Calculated results with some random noise added

approximate DFT-HSE06 run on 4H-carborundum, Ga at the Si position neighboring a Si monovacancy (remark: Ga_Si–v_Si(0) can rearrange into a lower defect; Ga_Si–v_Si can rearrange into a lower defect; v_Si can rearrange into a lower defect) finished: pair binding energy (> 0 is attractive) for p-type limit, EF = Ev = 0.33 eV
approximate DFT-HSE06 run on monoclinic HfO2 (P21/c), C on O's site next to C on O's site (remark: C_O–C_O(+6) may not be converged; a level of C_O–C_O may be missing) finished: pair binding energy (> 0 is attractive) for C_O^{•••} + C_O^{•••} → (C_O-C_O)^{••••••} = 1.97 eV
approximate DFT-HSE06 run on elemental silicon, substitutional C dopant neighboring a Cr interstitial defect finished: pair binding energy (> 0 is attractive) for n-type limit, EF = Ec = 0.09 eV